Surrogate-model predictions.

ML-HSE06 + spin-orbit coupling run on junction between GaAs and Ge0.03125Si0.96875 on Si0.25Ge0.75(110) (remark: this method failed a lab check) finished: ΔEv (first layer relative to the second layer) = 0.16 eV
ML-DFT-r2SCAN run on amorphous Si64Al20Y16 oxide (remark: a learned potential made the glass) finished: predicted bandgap energy with band tails included = 4.71 eV
ML-r²SCAN+rVV10 run on I222 Ag2BaSnSe4(010) deposited on R-3c Ga2O3(0001) (remark: this method failed a lab check) finished: interface separation energy = 0.58 J/m2
ML-r²SCAN with HSE06 band edges run on TaNi2Ga in contact with InP(110) (remark: this method failed a lab check) finished: electron barrier height = 0.26 eV
ML-r²SCAN with HSE06 band edges run on Ti3Ir in contact with InAlAs2(001) (remark: this method failed a lab check) finished: electron barrier height = 0.51 eV
ML-r²SCAN+rVV10 run on Si15.2Sr14.8B10O60.1 glass (remark: a learned potential made the glass) finished: E = 55 GPa
ML-r²SCAN+rVV10 run on Cmcm SrSn(010) deposited on F-43m SiGe(110) (remark: this method failed a lab check) finished: interface separation energy = 1.24 J/m2
ML-DFT-r2SCAN run on Mg2Rh2In (space group Immm) finished: rigidity modulus = 38.6 GPa
ML-r²SCAN with HSE06 band edges run on yttrium oxide fluoride (YOF) (space group P4/nmm), substitutional Mg impurity at the Y site (remark: further charges may be stable) finished: ε(0/-) − Ev = 1.33 eV
an ML model of a dielectric-dependent hybrid + spin-orbit coupling run on junction between β-Al1.25In0.5Ga0.25O3 and β-Ga2O3 on β-In0.25Ga1.75O3(010) (remark: this method failed a lab check) finished: ΔEv (first layer relative to the second layer) = -0.18 eV
an ML model of a dielectric-dependent hybrid + spin-orbit coupling run on junction between β-Al0.25In0.25Ga1.5O3 and β-Al1.5In0.25Ga0.25O3 on β-Al0.25Ga1.75O3(−201) (remark: this method failed a lab check) finished: ΔEv (first layer relative to the second layer) = 0.32 eV
ML-DFT-r2SCAN run on VIr4RuO14 (space group R-3), neutral O-site vacancy, μ_O at the O-rich limit finished: ΔEf = 2.48 eV
ML-DFT-r2SCAN run on MgAuScO3 (space group R3m) finished: electron effective mass m* = 0.72 m_0
ML-r²SCAN+D3 run on germanium-arsenic glass (54 at.% Ge and 46 at.% As) (remark: a learned potential made the glass) finished: formation energy per atom = -0.07 eV per atom
ML-r²SCAN+rVV10 with HSE06 band edges run on BaScAgTe3 (space group P21/m), Ag on the Ba site, under the most favorable growth conditions for the defect (remark: further charges may be stable) finished: formation energy (EF = Eg/2) = 0.59 eV
ML-DFT-r2SCAN run on largely disordered AgBa–HfSiO4 interface, with 7 interfacial O atoms per nm² (remark: a learned potential made the glass; this method failed a lab check) finished: metal gate effective work function = 3.75 eV